Cu5Ge2S7 in C2; ML-HSE06; predicted VBM–CBM gap: 0.00 eV
Ti8C4N3 in C2/m; ML-HSE06; predicted VBM–CBM gap: 0.00 eV
Sr5TaNb2BiPtO5 in P-1; ML-HSE06; predicted VBM–CBM gap: 0.08 eV
K3Sr6Si2H12N3Cl22 in Pc; ML-HSE06; predicted VBM–CBM gap: 6.27 eV
Li4SeO5 in I4/m; ML-HSE06; predicted VBM–CBM gap: 4.12 eV
SbNiSe3 in P63mc; ML-HSE06; predicted VBM–CBM gap: 0.00 eV
Cs2KP in P63/mmc; ML-HSE06; predicted VBM–CBM gap: 0.73 eV
Cu3TaTe3S in R3m; ML-HSE06+D3; predicted VBM–CBM gap: 1.74 eV
Ba2TiPuO6 in I4/m; ML-HSE06; predicted VBM–CBM gap: 2.94 eV
Mg2CdAs2 in Pmma; ML-HSE06; predicted VBM–CBM gap: 1.11 eV
ZrTaO4F in P-1; ML-HSE06; predicted VBM–CBM gap: 5.35 eV
Ga8SbP7 in F-43m; ML-HSE06; predicted VBM–CBM gap: 1.54 eV
indium oxide hydroxide in P213; ML-GW (G0W0 from r²SCAN); predicted VBM–CBM gap: 3.98 eV
Ge3W4S11 in P63; ML-HSE06; predicted VBM–CBM gap: 1.60 eV
Sc7Cu2Se2 in P21/c; ML-HSE06; predicted VBM–CBM gap: 0.00 eV
CsTlGeBr2F2 in I4mm; ML-HSE06; predicted VBM–CBM gap: 2.77 eV